At the ML-DFT (r2SCAN) level, Au21Pd3Hf16Y8 [C2/m] shows an estimated energy band gap of 0.00 eV.